| crystal | symmetry | case | theory | remark | result |
|---|---|---|---|---|---|
| Y5GaZn2 | I4/mcm | - | ML-r²SCAN | - | plasma frequency 1.8 eV |
| trigonal PtS2(0001) covered by cubic Bi4Si3O12(110) | - | - | ML-r2SCAN+rVV10 with HSE06 band edges | - | valence offset (film less substrate) -1.5 eV |
| monoclinic Ta2Se3(10-1)/tetragonal Ba2CaWO6(001) | - | - | ML-r2SCAN+rVV10 with HSE06 band edges | this method failed a lab check | electron barrier 1.1 eV |
| NaSbO3/SrSnO3 grown on SrTiO3(001) | - | - | an ML model of a dielectric-dependent hybrid with spin–orbit coupling | this method failed a lab check | electron barrier from the first layer into the second 1.5 eV |
| ScIrAl | Pnma | neutral Al vacancy, Al-rich | ML-r²SCAN | - | defect formation energy 2.7 eV |
| CuZn(110)/NaTaO3(001) interface | - | - | ML-r2SCAN+rVV10 with HSE06 band edges | - | electron barrier 0.2 eV |
| ScIrS3 | P-1 | vacancy on the Sc sublattice (V_Sc), under the most favorable growth conditions for the defect | ML-r2SCAN with HSE06 band edges | further charges may be stable | formation energy with Fermi level in mid gap 1.1 eV |
| CuIn2O2(ClO4) | C2 | (20-1) slab | ML-r²SCAN | - | surface energy 0.5 J/m2 |
| antifluorite Ir2P(100)/cubic HfO2(110) | - | - | ML-r2SCAN+rVV10 with HSE06 band edges | this method failed a lab check | electron barrier 2.2 eV |
| Ti0.7B0.3O1.85 on top of GaN | - | - | ML-r2SCAN with hybrid band edges | a learned potential made the glass; this method failed a lab check | electron barrier 1.0 eV |
| Hf2ZrSi2 | P4/mbm | - | ML-r²SCAN | - | bulk modulus 147 GPa |
| PAlSe3 | Cc | - | ML-r2SCAN and r2SCAN+rVV10 | - | static permittivity 8 |
| FeS(101) surface | P-1 | - | ML-r²SCAN | - | surface energy 0.4 J/m2 |
| Hf15Ta16Nb5Mo4 | R3m | - | ML-r²SCAN | - | plasma frequency 2.9 eV |
| KNaTlBi | R3m | - | ML-r2SCAN+rVV10 | - | hole mass 0.5 m_e |
| Ir3Zn gate electrode on HfO2 | - | - | ML-r²SCAN | a learned potential made the glass | unrelaxed work of separation 1.8 J/m² |